Machine-learning estimates, not calculations

Compound	Space group	System	Method	Remark	Result
baddeleyite-type HfO$_{2}$	-	complex of Na at the Hf position and a N interstitial defect	ML-predicted DFT-HSE06	-	binding energy of the complex for ($\mathrm{Na_{Hf}}$–$\mathrm{N_{i}}$)$^{-4}$ formed from $\mathrm{Na_{Hf}}^{-3}$ + $\mathrm{N_{i}}^{-1}$ (energy released on pairing) -0.28 eV
corundum (Al$_{2}$O$_{3}$)	-	complex of K at the Al position and a H interstitial defect	estimated DFT-HSE06	shallow levels aren't counted	E$_{c}$ − ε(-1/-3) 1.53 eV
3C-CSi	F$\bar{4}$3m, no. 216	complex of Al at the Si position and Mg at the Si position	ML-predicted DFT-HSE06	-	binding energy of the complex for neutral defects (energy released on pairing) 0.33 eV